Machine-learning estimates for possibly hypothetical materials (not first-principles results):

Task: estimate the ML-r2SCAN with HSE06 band edges result for Al on the C site in C12H24Br2FeN24O6 [P-1, triclinic] (remark: further charges may be stable).
Answer: (0/1−) CTL above the VBM 1.23 eV

Q: What does ML-r2SCAN+rVV10 give for amorphous Al64H18N18 at 2.542 g/cm³ (remark: a learned potential made the glass)?
A: The elastic modulus (E) is 152 GPa.